amorphous Al40Si32B22P6 oxide / ML-r2SCAN (remark: a learned potential made the glass) / static dielectric constant ε0: 4.91
amorphous Se85In15 / ML-r2SCAN (remark: a learned potential made the glass) / static dielectric constant ε0: 13.1
amorphous Ga41Zn30Se29 oxide / ML-r2SCAN (remark: a learned potential made the glass) / static dielectric constant ε0: 10.6
amorphous B2O3-Y2O3 (molar ratio 74:26) / ML-r2SCAN (remark: a learned potential made the glass) / static dielectric constant ε0: 7.8
amorphous B46H37N17 (2.009 g/cm3) / ML-r2SCAN (remark: a learned potential made the glass) / static dielectric constant ε0: 7.06
amorphous Te64Zr36 oxynitride with 31% N / ML-r2SCAN (remark: a learned potential made the glass) / static dielectric constant ε0: 21.5
amorphous ZnO-SiO2-ZrO2-SnO2 (molar ratio 43:27:23:7) / ML-r2SCAN (remark: a learned potential made the glass) / static dielectric constant ε0: 12.4
amorphous C13H12N38Si37 (2.996 g/cm3) / ML-r2SCAN (remark: a learned potential made the glass) / static dielectric constant ε0: 8.9
amorphous Ti83Hf17 oxide / ML-r2SCAN (remark: a learned potential made the glass) / static dielectric constant ε0: 29.1
amorphous SiO2-P2O5-B2O3-ZrO2 (molar ratio 68.8:16.9:8.1:6.2) / ML-r2SCAN (remark: a learned potential made the glass) / static dielectric constant ε0: 4.40
amorphous As22S36Se42 / ML-r2SCAN (remark: a learned potential made the glass) / static dielectric constant ε0: 8.1
amorphous N56Si44 (2.301 g/cm3) / ML-r2SCAN (remark: a learned potential made the glass) / static dielectric constant ε0: 7.32
amorphous La0.89Hf0.11O1.44N0.08 / ML-r2SCAN (remark: a learned potential made the glass) / static dielectric constant ε0: 26.6
amorphous B2O3-Al2O3 (molar ratio 75:25) / ML-r2SCAN (remark: a learned potential made the glass) / static dielectric constant ε0: 4.26
amorphous ZrO2-SnO2-SiO2 (molar ratio 68:24:8) / ML-r2SCAN (remark: a learned potential made the glass) / static dielectric constant ε0: 19.0
amorphous Nb59Al24La17 oxynitride with 32% N / ML-r2SCAN (remark: a learned potential made the glass) / static dielectric constant ε0: 23.4
amorphous S48Se29Ge23 / ML-r2SCAN (remark: a learned potential made the glass) / static dielectric constant ε0: 6.07
amorphous HfO2-SiO2-TiO2 (molar ratio 53:26:21) / ML-r2SCAN (remark: a learned potential made the glass) / static dielectric constant ε0: 14.5
amorphous Se54Hf20Ge15S11 / ML-r2SCAN (remark: a learned potential made the glass) / static dielectric constant ε0: 13.5
amorphous W48Pb42S10 oxide / ML-r2SCAN (remark: a learned potential made the glass) / static dielectric constant ε0: 16.3
amorphous Hf37Ti28La18Al17 oxide / ML-r2SCAN (remark: a learned potential made the glass) / static dielectric constant ε0: 20.4
amorphous Al2O3-SiO2-Na2O (molar ratio 47.4:49.6:3) / ML-r2SCAN (remark: a learned potential made the glass) / static dielectric constant ε0: 6.69
amorphous Zn73Ge22In5 oxide / ML-r2SCAN (remark: a learned potential made the glass) / static dielectric constant ε0: 11.8
amorphous Al2O3-Nb2O5-HfO2 (molar ratio 35.5:29.8:34.7) / ML-r2SCAN (remark: a learned potential made the glass) / static dielectric constant ε0: 15.4